These calculated values have been blurred a little, so none is exact

Formula & System & Method & Remark & Transition level above valence band (+4/+3) [eV] \\
\hline
ferroelectric orthorhombic HfO$_2$ & complex of an Al atom occupying a Hf lattice site and a N atom occupying an O lattice site & approximate hybrid DFT (HSE06) & Al_Hf–N_O(+4) has rearranged away from the named sites & 2.02 \\